Estimated by a model fitted to DFT

hexagonal Co (0001) covered by Co2MnSn (100) by ML-predicted r2SCAN+rVV10 -> ideal work of separation 4.39 J m-2